Machine-learning estimates, not calculations

Calculations on the Co(C)-Be(Si) associate in 4H-SiC in P63mc with ML-estimated HSE yield a binding energy of the complex for neutral pair from neutral constituents (positive means attraction) of 3.99 eV. With estimated r²SCAN, we obtain for Cd(i) migration in InP in F-43m (zinc-blende, q=+2) a migration barrier of 0.8 eV. Calculations on diffusion of Al-site Cu via Al vacancies in Al2O3 in C2/m (θ-phase, q=-5) with surrogate r²SCAN yield a migration barrier of 2.18 eV. With ML-HSE, we obtain for the Mn(Hf)-B(Hf) associate in monoclinic HfO2 (remark: shallow levels aren't counted) a (-1/-2) level relative to the valence band maximum of 2.08 eV. With ML-predicted r²SCAN, we obtain for Be(i) migration in ZnTe in F-43m (zinc-blende, q=+2) a migration barrier of 0.55 eV. With ML-r²SCAN, we obtain for Ge(i) migration in GaN in P63mc (wurtzite, q=0) a migration barrier of 1.15 eV. Calculations on the P(Si)-C(Si) associate in c-Si with ML-estimated HSE yield a binding energy of the complex for n-type limit, EF = Ec (positive means attraction) of 0.17 eV. Calculations on Y on Ga's site next to interstitial Cu in zinc-blende GaAs in F-43m with surrogate HSE yield a binding energy of the complex for neutral pair from neutral constituents (positive means attraction) of 0.19 eV. Calculations on the K(i)-As(Si) associate in α-quartz SiO2 with ML-HSE yield a binding energy of the complex for neutral pair from neutral constituents (positive means attraction) of 4.86 eV. Calculations on the Te(O)-Ga(Zn) associate in InGaZnO4 in P2/m (long-range-ordered alloy) with ML-predicted HSE yield a binding energy of the complex for neutral pair from neutral constituents (positive means attraction) of 0.16 eV. With ML-predicted HSE, we obtain for the H(i)-Mn(Zr) associate in monoclinic ZrO2 in P21/c a binding energy of the complex for (Mn(Zr)–H(i))^{•••} formed from Mn(Zr)^{••} + H(i)^{•} (positive means attraction) of -0.16 eV. With ML-predicted HSE, we obtain for Ag on Al's site next to a vacancy of N in wurtzite AlN in P63mc (remark: shallow levels aren't counted) a (0/-1) level relative to the valence band maximum of 2.19 eV. Calculations on the Sb(Si)-K(Ge) associate in zinc-blende Si0.5Ge0.5 (long-range-ordered alloy) with ML-predicted HSE (remark: shallow levels aren't counted) yield a (0/-1) level's depth below the conduction band minimum of 0.43 eV. With ML-estimated r²SCAN, we obtain for diffusion of Sn-site Sb via Sn vacancies in SnO2 in P42/mnm (rutile, q=-3) a migration barrier of 3.21 eV. With ML-HSE, we obtain for the As(O)-Al(Ga) associate in β-Ga2O3 a binding energy of the complex for n-type limit, EF = Ec (positive means attraction) of -0.18 eV. With ML-predicted r²SCAN, we obtain for B(i) migration in GeO2 in P42/mnm (rutile, q=+3) a migration barrier of 0.9 eV.